{"formula": "tellurium in aluminum at 900 K", "xc": "ML-DFT (r2SCAN)", "free energy of solute segregation to grain boundaries [eV]": -1.1}
{"formula": "film of NiSi (001) on CdAs2O6 (10-10)", "xc": "ML-r2SCAN+rVV10", "remark": "this method failed a lab check", "ideal work of separation (W_sep) [J/m2]": 2.8}
{"formula": "SrV4O10·4H2O", "sg": "P-1", "case": "(-111) surface, from the bulk band edges", "xc": "ML-r2SCAN+U", "VBM depth below vacuum [eV]": 6.1}
{"formula": "WRh3 on a Si (110) substrate", "xc": "ML-r2SCAN with HSE06 band edges", "remark": "this method failed a lab check", "electron injection barrier [eV]": 0.6}